crystal & functional & remark & zero-frequency dielectric constant \\
\hline
a-Hf-Zr-Al-O (cation ratio Hf:Zr:Al = 43:41:16) & ML-r²SCAN & a learned potential made the glass & 19.6 \\